Estimates for ideal, clean interfaces

ML-predicted r²SCAN+rVV10 gives LiF(100) [Fm-3m] on SiSe2(010) [Ibam] a work of separation W_sep of 0.17 J/m2. ML-predicted r²SCAN+rVV10 predicts that Ru4Si3(001) [Pnma] on NbAs(103) [I41md] has a work of separation W_sep of 2.66 J/m2. ML-predicted r²SCAN+rVV10 gives YSi(111) [Cmcm] on Ge(110) [Fd-3m] (remark: this method failed a lab check: work of separation) a work of separation W_sep of 1.96 J/m2. ML-predicted r²SCAN+rVV10 predicts that Nb2B3(010) [Cmcm] on As2Te3(001) [C2/m] (remark: this method failed a lab check: work of separation) has a work of separation W_sep of 2.91 J/m2.